Machine-learning estimates, not calculations

Task: estimate the ML-predicted r²SCAN+rVV10 result for the TaRuSb(110) [F-43m]/SrBiO3(10-1) [P21/c] interface.
Answer: work of separation (WoS) 3.73 J m⁻²

Q: What does ML-predicted r²SCAN+rVV10 give for the SrMg(110) [Pm-3m]/barium titanate (100) [Amm2] interface (remark: this method failed a lab check: work of separation)?
A: The work of separation (WoS) is 1.81 J m⁻².

Q: What does ML-predicted r²SCAN+rVV10 give for the Nb5Te4(100) [I4/m]/molybdenum(110) [Im-3m] interface?
A: The work of separation (WoS) is 1.58 J m⁻².

Q: What does ML-predicted r²SCAN+rVV10 give for the bismuth oxyfluoride (001) [P4/nmm]/barium orthotitanate (001) [P21/c] interface?
A: The work of separation (WoS) is 0.59 J m⁻².

Q: What does ML-predicted r²SCAN+rVV10 give for P6/mmm ZrB2(10-11) on Pnnm InS(010) (remark: this method failed a lab check: work of separation)?
A: The work of separation (WoS) is 2.25 J m⁻².

Task: estimate the ML-predicted r²SCAN+rVV10 result for the titanium nickel tin (110) [F-43m]/scandium aluminate (100) [Pnma] interface.
Answer: work of separation (WoS) 1.55 J m⁻²

Task: estimate the ML-predicted r²SCAN+rVV10 result for the cobalt digermanide (201) [Cmce]/niobium gallium carbide (0001) [P63/mmc] interface.
Answer: work of separation (WoS) 4.5 J m⁻²

Q: What does ML-predicted r²SCAN+rVV10 give for the vanadium nitride (100) [Fm-3m]/sodium tetrafluoroaluminate (010) [Cmcm] interface (remark: this method failed a lab check: work of separation)?
A: The work of separation (WoS) is 0.27 J m⁻².

Task: estimate the ML-predicted r²SCAN+rVV10 result for the copper zinc silicon sulfide (110) [Pmn21]/NaRhO2(10-14) [R-3m] interface.
Answer: work of separation (WoS) 0.79 J m⁻²

Task: estimate the ML-predicted r²SCAN+rVV10 result for the PdCoO2(0001) [R-3m]/molybdenum monocarbide (10-10) [P-6m2] interface.
Answer: work of separation (WoS) 5.35 J m⁻²

Task: estimate the ML-predicted r²SCAN+rVV10 result for the potassium(110) [Im-3m]/tin disulfide (0001) [P-3m1] interface (remark: this method failed a lab check: work of separation).
Answer: work of separation (WoS) 0.96 J m⁻²

Q: What does ML-predicted r²SCAN+rVV10 give for the LaCu2(10-10) [P6/mmm]/chrome carbide (100) [Pnma] interface?
A: The work of separation (WoS) is 3.21 J m⁻².